* monoclinic SrZrTiS5 in C2/c: ML-r2SCAN, of the electrons alone, at long wavelengths RI 3.01
* rhombohedral Na6UN4 in R3: ML-r2SCAN shifted to the HSE06 gap direct absorption onset at α = 10 μm⁻¹ 2.82 eV
* CsYbCoS3 in Cmcm: ML-r2SCAN+rVV10 product of resistivity and mean free path 102 ×10⁻¹⁶ Ω m²
* rhombohedral Y3Ag3ZrSe8 in R-3m: ML-HSE αel 58.1 Å³ per formula unit